Rough figures, taken from calculations and perturbed at random

## polar orthorhombic HfO2, Sc on the Hf site paired with Zr replacing a Hf atom
approximate HSE06 results
reaction energy gain for Sc_Hf(-1) + Zr_Hf(0) → Sc_Hf–Zr_Hf(-1): -0.02 eV

## 4H-SiC [P63mc], Ti_Si substitutional defect and Ga occupying one Si site on neighbouring sites
approximate HSE06 results
binding energy associated with Ga_Si(-1) + Ti_Si(0) → Ga_Si–Ti_Si(-1): -0.16 eV

## monoclinic ZrO2, 0 state of diffusing Sn interstitials
approximate r2SCAN results
migration barrier (along [1 0 1]): 1.89 eV

## α-quartz SiO2, Sn substituting for Si directly beside Ga occupying one Si site
approximate HSE06 results
remark: the host may rearrange around Ga_Si–Sn_Si(+1)
transition level above valence band (+1/0): 0.37 eV

## corundum (Al2O3), V_Al vacancy beside Ga at an Al site
approximate HSE06 results
remark: Ga_Al–v_Al can rearrange into a lower defect; v_Al can rearrange into a lower defect
binding energy (positive if they attract) (Ga_Al(0) + v_Al(-2) → Ga_Al–v_Al(-2)): -0.41 eV

## c-BN, O_N substitutional defect and C substituting for B on neighbouring sites
approximate HSE06 results
energy of the +2/+1 transition above the valence band top: 1.94 eV

## rutile (TiO2), vacancy left by a missing O atom as a nearest neighbour of a vacancy left by a missing Ti atom
approximate HSE06 results
remark: sensitive to the host's soft mode
equilibrium binding energy at mid-gap: 1.13 eV

## diamond cubic Si [Fd-3m], Se_Si-O_i pair
approximate HSE06 results
transition level for +1/0 relative to the VBM: 1.11 eV

## wurtzite GaN, complex of carbon at a nitrogen site and a C_N substitution
approximate HSE06 results
remark: C_N–C_N(+4) may not be converged; the host may rearrange around C_N–C_N(+4); the host may rearrange around C_N(+3)
binding energy of the +4 complex: 2.98 eV

## wurtzite AlN, Ca occupying one Al site paired with O occupying one N site at nearest-neighbour distance
approximate HSE06 results
binding energy of the neutral pair: 6.12 eV

## beta-Ga2O3, substitutional Zr on the Ga sublattice beside substitutional C on the O sublattice
approximate HSE06 results
thermodynamic charge transition level (+1/-1) from the valence band: 3.71 eV

## Hf0.5Zr0.5O2 in hafnia's polar orthorhombic form, with Hf and Zr in alternate (001) planes, Ti_Hf substitution next to an extra, interstitial H atom
approximate HSE06 results
0/-2 level, VBM-referenced: 4.64 eV

## cubic Y2O3 [Ia-3], complex of fluorine substituting for oxygen and a missing oxygen atom
approximate HSE06 results
E(+2/+1) − E_VBM: 4.27 eV

## LiTaO3 [R3c], interstitial Hf, q = +4, rhombohedral
approximate r2SCAN results
migration barrier (within the (0 0 1) plane): 4.71 eV

## B4 ZnO, S substituting for O immediately neighbouring one Sn atom in place of a host Zn atom
approximate HSE06 results
binding energy (positive if they attract) (S_O(0) + Sn_Zn(+1) + e⁻ → S_O–Sn_Zn(0)): -0.39 eV

## bromellite (BeO), O vacancy paired with the O vacancy
approximate HSE06 results
remark: v_O–v_O(-4) may not be converged
binding energy of the -4 complex: 0.63 eV

## zinc-blende GaAs, selenium replacing an arsenic atom beside selenium in place of one arsenic atom
approximate HSE06 results
equilibrium binding energy at the conduction band's bottom: -0.33 eV

## bixbyite In2O3 [Ia-3], Ge on In's site next to N on O's site
approximate HSE06 results
binding energy, neutral complex from neutral partners: 1.22 eV